At the ML-DFT (r2SCAN) level, Te9RuW9S9 in Cm, No. 8 shows a shear modulus of 28.1 GPa. According to ML-r2SCAN+rVV10, AuHf2Se4 in Fd-3m has a formation energy of -1.14 eV per atom. At the ML-r2SCAN with HSE06's shift level, non-crystalline 59Ga2O3-41Ta2O5 (mol%) (remark: a learned potential made the glass; this method failed a lab check) shows an estimated Tauc gap of 4.80 eV. At the ML-r2SCAN+rVV10 with HSE06 band edges level, a CoB(210) (Pnma) contact on BiGaO3(100) (Pcca) (remark: this method failed a lab check) shows an electron barrier of 0.63 eV. At the ML-DFT (r2SCAN) level, Al3Sn4GePt4 in P2/m, No. 10 shows a bulk modulus of 116 GPa. At the ML-DFT (r2SCAN) level, Ta3Ti4Al16V in R3m, No. 160 shows a bulk modulus of 132 GPa. At the ML-hybrid DFT (HSE06) level, a Te vacancy in AlVInTe4 in Cc, No. 9 (remark: further charges may be stable) shows a transition level above valence band (0/-1) of 1.05 eV. According to ML-hybrid DFT (HSE06), Ba2SrUO6 in R-3, No. 148 has an estimated band gap of 4.32 eV.